Surrogate-model predictions

At the ML-HSE06 level, Re on the Mo sublattice with Zn substituting for Mo as its nearest neighbour in 2H-MoS2 (P63/mmc) shows a binding energy of the complex formed via Re_Mo(0) + Zn_Mo(-2) → Re_Mo–Zn_Mo(-2) of 0.99 eV.